Task: estimate the ML-r²SCAN result for the (0001) face of BiLi4O7P (space group No. 157).
Answer: γ_surf 0.5 J m⁻²

Q: What does ML-r²SCAN+rVV10 with HSE06 band edges give for graphite/GaS monolayer (remark: this method failed a lab check)?
A: The electron Schottky barrier is 1.0 eV.